A fitted model's guesses for possibly hypothetical materials.

When LiMg2GaSe4 in I-42m, No. 121 is calculated with ML-r2SCAN+SOC, the spin-splitting energy ΔE (VB) is 0.37 meV. When CsSrBrCl2 in P4/mbm is calculated with ML-r2SCAN+SOC, the spin-splitting energy ΔE (VB) is 0.00 meV. When LiIO4·3H2O in P63mc is calculated with ML-r2SCAN+SOC, the spin-splitting energy ΔE (VB) is 0.04 meV. When C4H5O3S in P-1, No. 2 is calculated with ML-r2SCAN+SOC, the spin-splitting energy ΔE (VB) is 0.00 meV. When K2TlInCl4 in P2/m is calculated with ML-r2SCAN+SOC, the spin-splitting energy ΔE (VB) is 0.00 meV. We ran ML-r2SCAN+SOC on Cs2ZrCl4F2 in C2/m and found that its spin-splitting energy ΔE (VB) is 0.00 meV. When Cs3NiGe4 in Pmmn, No. 59 is calculated with ML-r2SCAN+SOC, the spin-splitting energy ΔE (VB) is 0.00 meV. We ran ML-r2SCAN+SOC on BaLiInAs2 in C2/m and found that its spin-splitting energy ΔE (VB) is 0.00 meV. We ran ML-r2SCAN+SOC on TlAg(AlF4)2 in R-3 and found that its spin-splitting energy ΔE (VB) is 0.00 meV. We ran ML-r2SCAN+SOC on MgCdSe2 in Ccc2, No. 37 and found that its spin-splitting energy ΔE (VB) is 0.00 meV. When Rb2CaThO4 in P2/m, No. 10 is calculated with ML-r2SCAN+SOC, the spin-splitting energy ΔE (VB) is 0.00 meV. When CaAl2I8 in C2/m, No. 12 is calculated with ML-r2SCAN+SOC, the spin-splitting energy ΔE (VB) is 0.00 meV. We ran ML-r2SCAN+SOC on CsKCd2F6 in P4/mmm and found that its spin-splitting energy ΔE (VB) is 0.00 meV. When ZnGaInTe2Se2 in P1, No. 1 is calculated with ML-r2SCAN+SOC, the spin-splitting energy ΔE (VB) is 1.85 meV. We ran ML-r2SCAN+SOC on Sc2Ag3RhI7F5 in P6_322, No. 182 and found that its spin-splitting energy ΔE (VB) is 7.22 meV. We ran ML-r2SCAN+SOC on AgCaIrCl6 in P-31c, No. 163 and found that its spin-splitting energy ΔE (VB) is 0.00 meV.